Output of a DFT surrogate for real and hypothetical materials (not calculations).

compound; symmetry; case; theory; work function Φ [eV]
lanthanum zinc nitride (La₂ZnN); #63; (111) face; ML-r2SCAN meta-GGA; 2.6
intermetallic Hf₄Mn₃Cu; #47; (001) face; ML-r2SCAN meta-GGA; 4.0